Compound, Symmetry, System, Functional, Remark, Result
Sr3Bi2Te2S4, Pmm2, (102) surface, ML-r2SCAN+rVV10, -, VBM depth below vacuum 4.78 eV
Pt(001) on ZnTiO3(10−14) (ilmenite structure), -, -, ML-r2SCAN+rVV10, this method failed a lab check, work of separation (WoS) 1.27 J/m2
monoclinic KSb, P21/c, carbon-on-antimony substitution, ML-DD-RSH-CAM, further charges may be stable, E(-/0) - E_VBM 1.32 eV
Pd(111) on Ni2Si(100) (Co2Si structure), -, -, ML-r2SCAN+rVV10, this method failed a lab check, work of separation (WoS) 3.74 J/m2
rhombohedral LiSnAuCr, R-3m, -, ML-r2SCAN meta-GGA, -, bulk modulus B 77 GPa
monoclinic TiAg2Au, P2/m, (20-1) surface, ML-r2SCAN meta-GGA, -, specific surface energy 1.19 J/m2
RbDyAlFeO6, P-1, temperature: 300, ML-r2SCAN meta-GGA, -, "isotope-pure κph at T = 300 K, averaged over directions (BTE, r2SCAN) 4.8 W m⁻¹ K⁻¹"
Pb2GeO6, P42/mnm, -, ML-r2SCAN meta-GGA, -, ΔHf -1.22 eV atom⁻¹
monoclinic SrCuNiTe3, P21/m, -, ML-r2SCAN meta-GGA, -, ΔHf -0.66 eV atom⁻¹
"cubic NaBr (100)/rhombohedral Ba2NF (10-14) interface, fit 3", -, -, ML-r2SCAN+rVV10, this method failed a lab check, work of interfacial separation 0.48 J/m2
Re (0001)/Ta2O5 (111) stack, -, -, ML-r2SCAN+rVV10 with HSE06 band edges, -, Ec − EF at the interface 1.10 eV
trigonal RbInMo2O8, P-3m1, -, ML-r2SCAN meta-GGA, -, shear modulus G 17.8 GPa
monoclinic LaOSe, P21/c, (110) surface, ML-r2SCAN meta-GGA, -, VBM depth below vacuum 4.17 eV
amorphous La38Pd59P3, -, -, ML-r2SCAN meta-GGA, a learned potential made the glass; the modulus is about 15% above a fully relaxed glass's, Young's modulus E 51.5 GPa
MgV2O6, C2/c, "(010) surface, from the bulk band edges", ML-r2SCAN+U, -, VBM depth below vacuum 9.03 eV
cubic Sr2AlAsO6, Fm-3m, -, ML-r2SCAN meta-GGA, -, electron band mass 0.29 m₀
ScYAg2, Fm-3m, -, ML-r2SCAN meta-GGA, -, intrinsic resistivity at 300 K 24.0 μΩ-cm
hexagonal Nb3Zn, P63/mmc, (10-10) surface, ML-r2SCAN meta-GGA, -, vacuum work function 4.32 eV
orthorhombic YAuGe2, Cmcm, -, ML-r2SCAN meta-GGA, -, intrinsic resistivity at 300 K 42.0 μΩ-cm
AuInTe2, Ibam, -, ML-r2SCAN meta-GGA, -, ε_elec from r2SCAN 9.1
non-crystalline Sb4Te39S57, -, -, ML-r2SCAN with HSE06's shift, a learned potential made the glass; this method failed a lab check, estimated Tauc gap energy ET 0.83 eV
triclinic Ca3Mn4O8, P-1, -, ML-HSE06 hybrid DFT, -, ε∞ 4.55
interface between amorphous Ga0.7Al0.3O1.09N0.27 and GaAs, -, -, ML-r2SCAN with hybrid band edges, a learned potential made the glass; this method failed a lab check, CBO (barrier for electrons) 0.26 eV
trigonal Zr6Fe3Co7Ge9, P-3m1, "neutral vacancy on the iron sublattice, in the iron-rich limit", ML-r2SCAN meta-GGA, -, ΔEf 0.39 eV
triclinic ordered LiAl0.75Ga0.25ZnAs2, P-1, 300 K, ML-r2SCAN meta-GGA, -, lattice thermal conductivity κl in the absence of isotopic disorder 2.38 W m⁻¹ K⁻¹
hexagonal ordered HfRu2Se5.25S0.75, P63/mcm, -, ML-r2SCAN+rVV10, -, estimated band gap 0.22 eV
Ce2H2ICl3, R-3m, -, ML-r2SCAN+rVV10, -, electron band mass 34 m₀
non-crystalline Ta44Si56 (2.467 g/cc), -, -, ML-r2SCAN meta-GGA, a learned potential made the glass, εs 18.2
interface of PbSnO3 with SrHf0.75Zr0.25O3 grown on Ba0.5Pb0.5Zr0.5Sn0.5O3(001), -, -, an ML model of a dielectric-dependent hybrid with spin–orbit coupling, this method failed a lab check, Ev(first layer) - Ev(second layer) 0.90 eV
amorphous In33Ga32Nb29La6 oxide, -, -, ML-r2SCAN+rVV10, a learned potential made the glass, volumetric mass density 5.65 g/cm^3
orthorhombic SrMg2(PO4)2, Pmc21, -, ML-r2SCAN meta-GGA, -, mh* 10.3 m₀
orthorhombic Ca3Mn2CoGe9, Cmmm, -, ML-r2SCAN meta-GGA, -, estimated band gap 0.00 eV